Learned estimates of DFT results for known or invented materials (not first-principles results).

ML-r2SCAN+U run on LiTl3(SO4)2(OH)6 in C2 finished: hole mass = 6.8 m₀
ML-r2SCAN+rVV10 run on UV2O7(SeO3) in P-1 finished: hole mass = 4.1 m₀